Estimates for ideal, clean interfaces

When PrMg2(110) [Fd-3m] on a LaYO3(100) [Pnma] substrate is calculated with ML-estimated r2SCAN+rVV10 (remark: this method failed a lab check: work of separation), the interface separation energy is 1.6 J/m2.

We ran ML-estimated r2SCAN+rVV10 on VP(10-10) [P63/mmc] on a PbCl2(100) [Pnma] substrate (remark: this method failed a lab check: work of separation) and found that its interface separation energy is 0.8 J/m2.

When Pm-3m NbO(100) on P42/mnm TaO2(110) is calculated with ML-estimated r2SCAN+rVV10, the interface separation energy is 2.5 J/m2.

When Pm-3n Mo3Si(110) on Pnma Sr3GeO(010) is calculated with ML-estimated r2SCAN+rVV10 (remark: this method failed a lab check: work of separation), the interface separation energy is 1.8 J/m2.

We ran ML-estimated r2SCAN+rVV10 on P213 RhSi(110) on Pnma NdScO3(100) (remark: this method failed a lab check: work of separation) and found that its interface separation energy is 1.6 J/m2.

We ran ML-estimated r2SCAN+rVV10 on P63/mmc Cd(10-10) on I-42m Cu2CdSiTe4(103) (remark: this method failed a lab check: work of separation) and found that its interface separation energy is 0.7 J/m2.

When Pd3Sn(110) [Pm-3m] on a Na3OCl(110) [Pm-3m] substrate is calculated with ML-estimated r2SCAN+rVV10 (remark: this method failed a lab check: work of separation), the interface separation energy is 1 J/m2.

We ran ML-estimated r2SCAN+rVV10 on ScPdSb(110) [F-43m] on a HfS2(0001) [P-3m1] substrate and found that its interface separation energy is 0.7 J/m2.

When NiAl(111) [Pm-3m] on an Y2BiO2(101) [I4/mmm] substrate is calculated with ML-estimated r2SCAN+rVV10, the interface separation energy is 2 J/m2.

We ran ML-estimated r2SCAN+rVV10 on GaN(110) [F-43m] on a Li3PO4(100) [Pnma] substrate and found that its interface separation energy is 0.6 J/m2.

When Pm-3m SrMg(110) on R-3m RbLuSe2(10-14) is calculated with ML-estimated r2SCAN+rVV10 (remark: this method failed a lab check: work of separation), the interface separation energy is 0.5 J/m2.

We ran ML-estimated r2SCAN+rVV10 on YAg(110) [Pm-3m] on a BaCO3(101) [Pnma] substrate (remark: this method failed a lab check: work of separation) and found that its interface separation energy is 1 J/m2.

We ran ML-estimated r2SCAN+rVV10 on Gd2BiO2(103) [I4/mmm] on a TiRe(110) [Pm-3m] substrate and found that its interface separation energy is 2.8 J/m2.

When Co(10-10) [P63/mmc] on a TiSi(110) [Pnma] substrate is calculated with ML-estimated r2SCAN+rVV10, the interface separation energy is 3.4 J/m2.

When NbIr3(110) [Pm-3m] on an ErMg(110) [Pm-3m] substrate is calculated with ML-estimated r2SCAN+rVV10, the interface separation energy is 4.9 J/m2.

When Fm-3m ZrN(100) on R-3m LaCuO2(11-20) is calculated with ML-estimated r2SCAN+rVV10 (remark: this method failed a lab check: work of separation), the interface separation energy is 1.5 J/m2.